Surrogate-model predictions for known or invented materials.

ML-DFT (r2SCAN) run on Ca3Ge2As4 [C2/c] finished: mean electron mass = 0.4 m_e
ML-r2SCAN+rVV10 run on Ba5SrTe6 [C2/m, monoclinic] finished: mean electron mass = 0.4 m_e